ML-HSE06 + SOC predicts that the interface of Ge with Si$_{0.25}$Ge$_{0.6875}$Sn$_{0.0625}$ grown on GaAs(110) (remark: this method failed a lab check) has an electron barrier from the first layer into the second of 0.0 eV. ML-HSE06 + SOC predicts that the interface of In$_{0.25}$Al$_{0.6875}$Ga$_{0.0625}$As with Ge grown on GaAs(110) (remark: this method failed a lab check) has an electron barrier from the first layer into the second of -0.1 eV. ML-HSE06 + SOC gives In0.625Ga0.375As/Zn0.4375Cd0.3125Mg0.25Se0.5625Te0.4375 on GaSb(001) (remark: this method failed a lab check) an electron barrier from the first layer into the second of 0.9 eV. ML-HSE06 + SOC gives the interface of Al$_{0.5}$Ga$_{0.5}$P$_{0.875}$Sb$_{0.125}$ with Zn$_{0.125}$Cd$_{0.875}$S$_{0.25}$Se$_{0.75}$ grown on Zn$_{0.25}$Mg$_{0.75}$Se(110) (remark: this method failed a lab check) an electron barrier from the first layer into the second of -0.5 eV. ML-HSE06 + SOC gives Al0.5625Ga0.4375As0.5625P0.4375/AlAs0.6875P0.3125 on In0.0625Ga0.9375As(001) (remark: this method failed a lab check) an electron barrier from the first layer into the second of -0.2 eV. ML-HSE06 + SOC predicts that the interface of AlAs$_{0.125}$Sb$_{0.875}$ with Hg$_{0.375}$Cd$_{0.625}$Se grown on InP(001) (remark: this method failed a lab check) has an electron barrier from the first layer into the second of -1.3 eV. ML-HSE06 + SOC predicts that the interface of InAs$_{0.3125}$P$_{0.6875}$ with In$_{0.5625}$Al$_{0.4375}$As$_{0.5625}$P$_{0.4375}$ grown on In$_{0.75}$Ga$_{0.25}$As(110) (remark: this method failed a lab check) has an electron barrier from the first layer into the second of 0.3 eV. ML-HSE06 + SOC predicts that the interface of AlSb with Cd$_{0.0625}$Mg$_{0.9375}$S$_{0.5}$Te$_{0.5}$ grown on CdSe(001) (remark: this method failed a lab check) has an electron barrier from the first layer into the second of -0.1 eV. ML-HSE06 + SOC predicts that the interface of AlSb with In$_{0.5}$Al$_{0.1875}$Ga$_{0.3125}$As$_{0.8125}$P$_{0.1875}$ grown on GaAs(001) (remark: this method failed a lab check) has an electron barrier from the first layer into the second of -0.1 eV. ML-HSE06 + SOC gives the interface of Zn$_{0.375}$Mg$_{0.625}$Te with Hg$_{0.375}$Mg$_{0.625}$S$_{0.4375}$Te$_{0.5625}$ grown on MgSe$_{0.5625}$Te$_{0.4375}$(001) (remark: this method failed a lab check) an electron barrier from the first layer into the second of -1.2 eV. ML-HSE06 + SOC gives In0.5Ga0.5As/In0.6875Al0.3125Sb on GaSb(001) (remark: this method failed a lab check) an electron barrier from the first layer into the second of 1.0 eV. ML-HSE06 + SOC gives In0.25Ga0.75As0.625Sb0.375/Zn0.1875Cd0.5Mg0.3125S0.4375Se0.5625 on InP(001) (remark: this method failed a lab check) an electron barrier from the first layer into the second of 0.1 eV. ML-HSE06 + SOC predicts that AlAs0.25Sb0.75/AlAs0.5Sb0.5 on InP(110) (remark: this method failed a lab check) has an electron barrier from the first layer into the second of 0.1 eV. ML-HSE06 + SOC predicts that the interface of In$_{0.875}$Ga$_{0.125}$As with In$_{0.0625}$Ga$_{0.9375}$As$_{0.125}$Sb$_{0.875}$ grown on GaSb(110) (remark: this method failed a lab check) has an electron barrier from the first layer into the second of 0.7 eV. ML-HSE06 + SOC gives Al0.1875Ga0.8125Sb/In0.75Ga0.25Sb on ZnTe(001) (remark: this method failed a lab check) an electron barrier from the first layer into the second of -0.4 eV. ML-HSE06 + SOC predicts that the interface of In$_{0.375}$Al$_{0.25}$Ga$_{0.375}$N with In$_{0.125}$Ga$_{0.875}$N grown on AlN(0001) (remark: this method failed a lab check) has an electron barrier from the first layer into the second of 0.3 eV. ML-HSE06 + SOC predicts that the interface of In$_{0.0625}$Al$_{0.9375}$As with In$_{0.6875}$Al$_{0.3125}$Sb grown on GaAs(001) (remark: this method failed a lab check) has an electron barrier from the first layer into the second of -0.2 eV. ML-HSE06 + SOC gives AlAs0.1875Sb0.8125/GaSb on GaAs0.6875Sb0.3125(001) (remark: this method failed a lab check) an electron barrier from the first layer into the second of 0.1 eV. ML-HSE06 + SOC gives the interface of GaP with GaAs$_{0.0625}$P$_{0.9375}$ grown on GaAs(001) (remark: this method failed a lab check) an electron barrier from the first layer into the second of 0.0 eV. ML-HSE06 + SOC gives In0.625Al0.375As/In0.1875Al0.8125As on Ge(110) (remark: this method failed a lab check) an electron barrier from the first layer into the second of 0.2 eV. ML-HSE06 + SOC gives the interface of AlSb with In$_{0.4375}$Al$_{0.375}$Ga$_{0.1875}$As$_{0.5}$P$_{0.5}$ grown on InP(001) (remark: this method failed a lab check) an electron barrier from the first layer into the second of -0.3 eV. ML-HSE06 + SOC predicts that the interface of In$_{0.125}$Ga$_{0.875}$Sb with In$_{0.375}$Ga$_{0.625}$As grown on GaSb(001) (remark: this method failed a lab check) has an electron barrier from the first layer into the second of -0.7 eV. ML-HSE06 + SOC gives the interface of In$_{0.5625}$Al$_{0.4375}$As$_{0.3125}$Sb$_{0.6875}$ with Al$_{0.5625}$Ga$_{0.4375}$As$_{0.125}$Sb$_{0.875}$ grown on In$_{0.4375}$Ga$_{0.5625}$Sb(001) (remark: this method failed a lab check) an electron barrier from the first layer into the second of 0.3 eV. ML-HSE06 + SOC predicts that the interface of In$_{0.4375}$Al$_{0.5625}$As$_{0.25}$Sb$_{0.75}$ with In$_{0.6875}$Ga$_{0.3125}$As$_{0.4375}$Sb$_{0.5625}$ grown on In$_{0.875}$Al$_{0.125}$As(001) (remark: this method failed a lab check) has an electron barrier from the first layer into the second of -0.8 eV.